Rough figures, taken from calculations and perturbed at random.

[approximate r²SCAN (Ansatz, unrelaxed)] The n-SBH change for Ga for Si in plane 2 (site 3, with 2 Ge and 2 Si as neighbours) at a contact of amorphous Ti0.50(Si,Ge)0.50 on Si0.5Ge0.5, wide sample 6 is about 0.17 eV.
Turning to diffusion of interstitial Ag in Si₂N₂O (disilicon dinitride oxide) (Cmc2₁, orthorhombic, neutral charge state, unpaired electrons: 1), the approximate HSE06 hybrid DFT migration energy barrier along the [0 0 1] direction amounts to about 0.20 eV.
The approximate r2SCAN meta-GGA prediction for the lowest energy found at a separation of 4.45 Å relative to the nearest-neighbor pair (charge state -4) of C incorporated on the O sublattice neighboring Ca incorporated on the Hf sublattice in monoclinic hafnium oxide (P2₁/c) is about -0.95 eV.
For the highest transition-state energy among solute hops of vacancy-assisted diffusion of substitutional Pt on W sites in W (tungsten) (Im-3m, bcc), approximate r2SCAN meta-GGA yields about 1.6 eV.
When a Hf vacancy defect neighboring interstitial H in ordered Hf₀.₅Zr₀.₅O₂ (Pc, chemically ordered alloy) is treated with approximate HSE06 hybrid DFT, the metastable (2-/-) CTL below the CBM is about 3.5 eV.
The approximate r²SCAN+rVV10 number for the work of separation per unit area of Pnnm NiSb₂(110) grown on I4mm BaSrTi₂O₆(110) [perovskite (100)] (remark: this method failed a lab check: work of separation) is 0.77 J/m2.
